Properties predicted by machine learning for known or invented materials (not first-principles results).

With ML-r2SCAN+rVV10, we obtain for Tl2BaSe2 (space group No. 166) a me* of 0.49 m_e.

With ML-r2SCAN+rVV10 with HSE06 band edges, we obtain for CuAu(101) on BN(0001) (layered boron nitride structure) a φBn of 3.53 eV.

With ML-r2SCAN, we obtain for SrPtSi3(101) (space group No. 63) a γ_surf of 0.97 J/m².

With ML-r2SCAN with HSE06 band edges, we obtain for substitutional Ca on the In site in monoclinic InNbO4 (in the growth environment that most promotes this defect) (remark: further charges may be stable) a formation energy for EF in the middle of the band gap of 0.60 eV.

Calculations on Sr2Au3Ga4Si(112) (space group No. 115) with ML-r2SCAN yield a γ_surf of 0.79 J/m².

With ML-r2SCAN, we obtain for the (10-11) surface of KRbCd2O3 (space group R-3) an E_vac − E_VBM of 3.32 eV.

Calculations on Y3Cu2(001) (space group No. 65) with ML-r2SCAN yield a work function Φ of 3.14 eV.

Calculations on amorphous Hf0.7Ge0.3O2 on 4H-SiC with ML-r2SCAN with hybrid band edges (remark: a learned potential made the glass; this method failed a lab check) yield a conduction band offset (insulator relative to the semiconductor) of 0.83 eV.

Calculations on Pt2Ge2As(105) (space group No. 141) with ML-r2SCAN yield a work function Φ of 4.76 eV.

Calculations on YAg on top of AlP (001) with ML-r2SCAN with HSE06 band edges (remark: this method failed a lab check) yield a φBn of 0.20 eV.

With ML-r2SCAN+rVV10, we obtain for ordered RbGa0.5Al0.5Se2 (space group No. 70) a shear modulus G of 8.7 GPa.

Calculations on the junction between Ga0.5In0.5P and GaSb on AlAs0.375Sb0.625(001) with ML-HSE06 + spin-orbit coupling (remark: this method failed a lab check) yield a conduction band offset (second layer relative to the first layer) of 0.48 eV.

With ML-r2SCAN, we obtain for Bi and Mg on each other's sites in Bi2MgS4 (space group C2/m) (charge: 0) an E_f (close antisite pair) of 0.81 eV.

Calculations on the (310) surface of BaHfS3 (space group P4/mbm) with ML-r2SCAN+rVV10 yield an E_vac − E_VBM of 5.77 eV.

With ML-r2SCAN+rVV10, we obtain for Pnma YCuS2(100) on P3221 CaIr2P2(10-10) (remark: this method failed a lab check) an ideal work of separation of 1.13 J/m².

Calculations on substitutional I on the S site in Bi2S3 (space group No. 62) with ML-r2SCAN+rVV10 with HSE06 band edges (remark: further charges may be stable) yield a (+1/0) thermodynamic transition level above the valence band edge of 1.94 eV.

With ML-r2SCAN, we obtain for a film of Pt3Bi on HfO2 (remark: a learned potential made the glass; this method failed a lab check) a metal gate effective work function of 4.58 eV.

Calculations on KMoO(PO4) (space group No. 85) with ML-r2SCAN+U yield a predicted band-gap energy of 1.74 eV.

With ML-r2SCAN, we obtain for Fr4Zn2PbSb (space group No. 59) (temperature: 300) a directionally averaged lattice thermal conductivity κl at room temperature for a monoisotopic composition (Peierls–Boltzmann equation, r2SCAN) of 0.307 W/m·K.

Calculations on interstitial N in C10H7NS (space group No. 2) (in the growth environment that most promotes this defect) with ML-r2SCAN with HSE06 band edges (remark: further charges may be stable) yield a formation energy for EF in the middle of the band gap of 2.55 eV.

With ML-HSE06, we obtain for K4CuAuSb2 (space group C2/m) a predicted band-gap energy of 1.67 eV.

With ML-PBEsol, we obtain for Ni3GaSb2 (space group P63/mmc) a bulk resistivity at room temperature of 10.2 uOhm cm.

With ML-r2SCAN+rVV10 with HSE06 band edges, we obtain for rhombohedral CrCl3 (0001) on top of tetragonal InGaP2 (100) [zincblende (110)] a valence band offset (film relative to the substrate) of -2.88 eV.

Calculations on KNa2PO4 (space group No. 148) with ML-r2SCAN and PBEsol yield a static relative permittivity of 6.42.